Machine-learning estimates, not calculations

According to surrogate r2SCAN+rVV10, a ZnGa2Se4(100)/CdP2(100) stack has a work of separation per unit area of 0.29 J/m^2. At the surrogate r2SCAN+rVV10 level, a Pt5Se4(001)/Ta2AlC(0001) stack shows a work of separation per unit area of 3.12 J/m^2.